Estimates for ideal, clean interfaces

| Formula | Theory | Remark | Ideal work of separation (W$_{sep}$) [J/m²] |
|---|---|---|---|
| P63/mmc Tc(10-10) on Im-3m Nb(111) | ML-r²SCAN+rVV10 | - | 4.79 |
| P42/mnm MnF2(100) on Fm-3m PbTe(100) | ML-r²SCAN+rVV10 | - | 0.31 |
| P63/mcm Hf5Si3(0001) on Fm-3m Al(110) | ML-r²SCAN+rVV10 | - | 3.39 |
| cubic FeCo(110)/hexagonal PtSn(10-11) | ML-r²SCAN+rVV10 | - | 3.16 |
| hexagonal ZrB$_{2}$(10-11)/cubic MgSe$_{2}$(110) | ML-r²SCAN+rVV10 | this method failed a lab check: work of separation | 1.95 |
| hexagonal TaS$_{2}$(0001)/cubic Mo$_{3}$Ge(100) | ML-r²SCAN+rVV10 | - | 2.19 |
| hexagonal Ti(10-11)/cubic YIr$_{2}$(100) | ML-r²SCAN+rVV10 | - | 4.92 |
| orthorhombic CaNb$_{2}$O$_{4}$(100)/orthorhombic FeSe$_{2}$(101) | ML-r²SCAN+rVV10 | - | 1.22 |
| P63/mmc Er(10-10) on Pm-3m NdCd(100) | ML-r²SCAN+rVV10 | - | 2.18 |
| Pm-3m FeNi3(110) on P3121 AlPO4(0001) | ML-r²SCAN+rVV10 | this method failed a lab check: work of separation | 1.75 |
| cubic Ir(110)/body-centered cubic V(110) | ML-r²SCAN+rVV10 | - | 6.66 |
| Pm-3m TaIr3(111) on Im-3m Fe(100) | ML-r²SCAN+rVV10 | - | 4.55 |
| cubic TaC(100)/cubic Yb(100) | ML-r²SCAN+rVV10 | - | 2.01 |
| P4/mmm CoPt(001) on P63/mmc WS2(0001) | ML-r²SCAN+rVV10 | this method failed a lab check: work of separation | 1.61 |
| C49 HfGe$_{2}$(001)/CsCl-type PrMg(110) | ML-r²SCAN+rVV10 | - | 2.24 |
| Cmcm YGe3(010) on Fm-3m LaMg3(110) | ML-r²SCAN+rVV10 | - | 2.34 |
| cubic TbHg(110)/hexagonal close-packed Os(10-10) | ML-r²SCAN+rVV10 | - | 3.69 |
| Fd-3m ZrMo2(111) on R-3m RbDyS2(10-14) | ML-r²SCAN+rVV10 | this method failed a lab check: work of separation | 1.86 |
| cubic LuRh$_{2}$(100)/orthorhombic Ir$_{2}$Si(010) | ML-r²SCAN+rVV10 | - | 4.14 |
| P4/nmm NaMgAs(101) on Pm-3m RbGeI3(110) | ML-r²SCAN+rVV10 | - | 0.25 |
| cubic Laves phase YRh$_{2}$(111)/face-centered cubic Th(111) | ML-r²SCAN+rVV10 | - | 3.48 |
| CuAu-I-type MnPt(101)/cubic KCl(100) | ML-r²SCAN+rVV10 | this method failed a lab check: work of separation | 0.51 |
| fcc Cu(100)/tetragonal AgLaOS(001) | ML-r²SCAN+rVV10 | this method failed a lab check: work of separation | 1.84 |
| P6/mmm SrPd5(10-10) on P42/mnm GeO2(101) | ML-r²SCAN+rVV10 | this method failed a lab check: work of separation | 1.99 |